CdSe (space group F-43m, #216) by ML-r²SCAN -> vibrational contribution to the free energy at 298 K -55 meV/atom
Y2Al4S9 (space group P21/m, #11) by ML-r2SCAN+rVV10 -> vibrational contribution to the free energy at 298 K 10 meV/atom
CoGa2TeO8 (space group Cmmm) by ML-r2SCAN+U -> vibrational contribution to the free energy at 298 K 56 meV/atom
MnTiO4 (space group I41md, #109) by ML-r2SCAN+U -> vibrational contribution to the free energy at 298 K 58 meV/atom
Li3Fe(PO4)2 (space group C2/c, #15) by ML-r2SCAN+U -> vibrational contribution to the free energy at 298 K 71 meV/atom
Li2MnGe2Se6 (space group I4/mcm) by ML-r2SCAN+rVV10 -> vibrational contribution to the free energy at 298 K -27 meV/atom
Ca3YFe2SbN4 (space group C2/c, #15) by ML-r²SCAN -> vibrational contribution to the free energy at 298 K 18 meV/atom
Hf2V4Zn3C3 (space group C2/c) by ML-r²SCAN -> vibrational contribution to the free energy at 298 K 22 meV/atom
AgMnInTe3 (space group Cm, #8) by ML-r2SCAN+rVV10 -> vibrational contribution to the free energy at 298 K -63 meV/atom
Sr(N3)2 (space group P21/m, #11) by ML-r2SCAN+rVV10 -> vibrational contribution to the free energy at 298 K 73 meV/atom
K2Ti6O13 (space group C2/m, #12) by ML-r²SCAN -> vibrational contribution to the free energy at 298 K 44 meV/atom
ThAgPO (space group P4/nmm) by ML-r²SCAN -> vibrational contribution to the free energy at 298 K -11 meV/atom
Sc3Pd (space group Pnma, #62) by ML-r²SCAN -> vibrational contribution to the free energy at 298 K -29 meV/atom
C5H9Br2NaO6 (space group P-1, #2) by ML-r2SCAN+rVV10 -> vibrational contribution to the free energy at 298 K 159 meV/atom
FrPdIO6 (space group P312, #149) by ML-r²SCAN -> vibrational contribution to the free energy at 298 K 34 meV/atom
NiS2 (space group Pa-3, #205) by ML-r²SCAN -> vibrational contribution to the free energy at 298 K 14 meV/atom